A fitted model's guesses for known or invented materials

ML-r2SCAN with hybrid band edges run on SiO2/Ga2AsP interface (remark: a learned potential made the glass; this method failed a lab check) finished: ΔEc (SiO2 minus Ga2AsP) = 3.49 eV
ML-r2SCAN with hybrid band edges run on Ga0.9Be0.1O1.45/4H-SiC interface (remark: a learned potential made the glass; this method failed a lab check) finished: ΔEc (Ga0.9Be0.1O1.45 minus 4H-SiC) = -0.88 eV
ML-r2SCAN with hybrid band edges run on amorphous B0.6Hf0.4O1.46N0.16 on 4H-SiC (remark: a learned potential made the glass; this method failed a lab check) finished: ΔEc (B0.6Hf0.4O1.46N0.16 minus 4H-SiC) = 1.63 eV
ML-r2SCAN with hybrid band edges run on Zr2Y2O7/GaN interface (remark: a learned potential made the glass; this method failed a lab check) finished: ΔEc (Zr2Y2O7 minus GaN) = 1.46 eV
ML-r2SCAN with hybrid band edges run on amorphous Nd0.6Ta0.4O1.16N0.5 on GaN (remark: a learned potential made the glass; this method failed a lab check; 4f levels left out) finished: ΔEc (Nd0.6Ta0.4O1.16N0.5 minus GaN) = 1.16 eV
ML-r2SCAN with hybrid band edges run on Ta0.7Y0.3O2.2/InP interface (remark: a learned potential made the glass; this method failed a lab check) finished: ΔEc (Ta0.7Y0.3O2.2 minus InP) = 2.13 eV
ML-r2SCAN with hybrid band edges run on Al0.9Mg0.1O1.45/Ge7Sn interface (remark: a learned potential made the glass; this method failed a lab check) finished: ΔEc (Al0.9Mg0.1O1.45 minus Ge7Sn) = 3.13 eV
ML-r2SCAN with hybrid band edges run on Hf2Y2O7/Ge7Sn interface (remark: a learned potential made the glass; this method failed a lab check) finished: ΔEc (Hf2Y2O7 minus Ge7Sn) = 3.15 eV
ML-r2SCAN with hybrid band edges run on V0.6Si0.4O2.3/ML WSe2 interface (remark: a learned potential made the glass; this method failed a lab check) finished: ΔEc (V0.6Si0.4O2.3 minus WSe2) = -0.13 eV
ML-r2SCAN with hybrid band edges run on amorphous Hf1O1.22N0.52 on GaN (remark: a learned potential made the glass; this method failed a lab check) finished: ΔEc (Hf1O1.22N0.52 minus GaN) = 1.09 eV
ML-r2SCAN with hybrid band edges run on amorphous Al2Si2O7 on Si3Ge (remark: a learned potential made the glass; this method failed a lab check) finished: ΔEc (Al2Si2O7 minus Si3Ge) = 2.67 eV
ML-r2SCAN with hybrid band edges run on amorphous Hf0.8Sc0.2O1.9 on GaN (remark: a learned potential made the glass; this method failed a lab check) finished: ΔEc (Hf0.8Sc0.2O1.9 minus GaN) = 1.86 eV
ML-r2SCAN with hybrid band edges run on NdN0.27O1.09/Si interface (remark: a learned potential made the glass; this method failed a lab check; 4f levels left out) finished: ΔEc (Nd1O1.09N0.27 minus Si) = 1.01 eV
ML-r2SCAN with hybrid band edges run on Si0.1Zr0.9O2/InAs interface (remark: a learned potential made the glass; this method failed a lab check) finished: ΔEc (Zr0.9Si0.1O2 minus InAs) = 3.02 eV
ML-r2SCAN with hybrid band edges run on Zr0.1Ti0.9S2/ML WSe2 interface (remark: a learned potential made the glass; this method failed a lab check) finished: ΔEc (Ti0.9Zr0.1S2 minus WSe2) = -0.05 eV
ML-r2SCAN with hybrid band edges run on Ti0.8B0.2O1.16N0.5/4H-SiC interface (remark: a learned potential made the glass; this method failed a lab check) finished: ΔEc (Ti0.8B0.2O1.16N0.5 minus 4H-SiC) = -0.64 eV
ML-r2SCAN with hybrid band edges run on Sn0.8Nb0.2O2.1/GaN interface (remark: a learned potential made the glass; this method failed a lab check) finished: ΔEc (Sn0.8Nb0.2O2.1 minus GaN) = -0.56 eV
ML-r2SCAN with hybrid band edges run on BaO/Ge interface (remark: a learned potential made the glass; this method failed a lab check) finished: ΔEc (BaO minus Ge) = 1.59 eV
ML-r2SCAN with hybrid band edges run on Si0.8Ta0.2O2.1/4H-SiC interface (remark: a learned potential made the glass; this method failed a lab check) finished: ΔEc (Si0.8Ta0.2O2.1 minus 4H-SiC) = 1.90 eV
ML-r2SCAN with hybrid band edges run on amorphous La0.8Si0.2O0.36N0.83 on 4H-SiC (remark: a learned potential made the glass; this method failed a lab check) finished: ΔEc (La0.8Si0.2O0.36N0.83 minus 4H-SiC) = -0.17 eV
ML-r2SCAN with hybrid band edges run on Si0.4Hf0.6O2/ML WS2 interface (remark: a learned potential made the glass; this method failed a lab check) finished: ΔEc (Hf0.6Si0.4O2 minus WS2) = 2.03 eV
ML-r2SCAN with hybrid band edges run on Ca0.6Ti0.4O1.4/4H-SiC interface (remark: a learned potential made the glass; this method failed a lab check) finished: ΔEc (Ca0.6Ti0.4O1.4 minus 4H-SiC) = -0.10 eV
ML-r2SCAN with hybrid band edges run on Nd0.6Si0.4O1.7/Si interface (remark: a learned potential made the glass; this method failed a lab check; 4f levels left out) finished: ΔEc (Nd0.6Si0.4O1.7 minus Si) = 2.24 eV
ML-r2SCAN with hybrid band edges run on amorphous Y0.9B0.1O1.5 on 3C-SiC (remark: a learned potential made the glass; this method failed a lab check) finished: ΔEc (Y0.9B0.1O1.5 minus 3C-SiC) = 2.84 eV